A fitted model's guesses for known or invented materials (not calculations):

We ran ML-r²SCAN+rVV10 on the (001) surface of KAg3Te2 (C2/m) and found that its ionization energy is 2.93 eV.

When PaBiLi2O6(0001) surface (R-3) is calculated with ML-r²SCAN, the ionization energy is 6.12 eV.

When Hf2Ra3O7(1 1 0) surface (I4/mmm) is calculated with ML-r²SCAN, the ionization energy is 5.21 eV.

When Sn2RuH6(1 1 1) surface (Fm-3m) is calculated with ML-r²SCAN+rVV10, the ionization energy is 4.73 eV.

We ran ML-r²SCAN on NbCsO3(0001) surface (R-3) and found that its ionization energy is 3.74 eV.

When Mg2N2Zn(0001) surface (P-3m1) is calculated with ML-r²SCAN, the ionization energy is 3.38 eV.

We ran ML-r²SCAN on TaYO4(0 0 1) surface (Pmc21) and found that its ionization energy is 7.49 eV.

When Gd2SnS4(1 0 0) surface (I-42d) is calculated with ML-r²SCAN, the ionization energy is 4.96 eV.

When ZnP4(1 1 3) surface (P41212) is calculated with ML-r²SCAN, the ionization energy is 5.09 eV.

When Mn2ScMgSrF13(0 0 1) surface (P21) is calculated with ML-r²SCAN+U, the ionization energy is 7.88 eV.

When perovskite RhScO3(2 0 1) surface is calculated with ML-r²SCAN+rVV10, the ionization energy is 5.17 eV.

When HgRbAs(1 1 2) surface (Pnma) is calculated with ML-r²SCAN, the ionization energy is 3.53 eV.

We ran ML-r²SCAN+rVV10 on the (210) surface of CaCdS2 (Pnma) and found that its ionization energy is 5.52 eV.

We ran ML-r²SCAN+rVV10 on PbSiSe2(1 0 0) surface (Pmc21) and found that its ionization energy is 4.84 eV.

We ran ML-r²SCAN on TaZr6GdO16(1 1 2) surface (P1) and found that its ionization energy is 6.75 eV.

We ran ML-r²SCAN+rVV10 on MoWSeS3(0001) surface (P-6m2) and found that its ionization energy is 5.49 eV.

When Zn2MgLi4S5(1 1 2) surface (P-4m2) is calculated with ML-GGA-PBEsol, the ionization energy is 5.65 eV.

When ZrO2(1 0 1) surface (I41/amd) is calculated with ML-r²SCAN, the ionization energy is 7.47 eV.

When NiCuP2S6(1 0 0) surface (P21/c) is calculated with ML-r²SCAN, the ionization energy is 6.04 eV.

When YTeO3F(0 1 0) surface (P21/m) is calculated with ML-r²SCAN, the ionization energy is 6.64 eV.

We ran ML-r²SCAN+rVV10 on HgBi2Se4(11-26) surface (R-3m) and found that its ionization energy is 5.27 eV.

When HfCsRbS3(1 1 -1) surface (P21/m) is calculated with ML-r²SCAN, the ionization energy is 4.08 eV.

We ran ML-r²SCAN+rVV10 on Y2Tl3SbSe6(2 0 -5) surface (C2/m) and found that its ionization energy is 4.69 eV.

When GaLiO2(1 0 0) surface (I41/amd) is calculated with ML-r²SCAN, the ionization energy is 5.95 eV.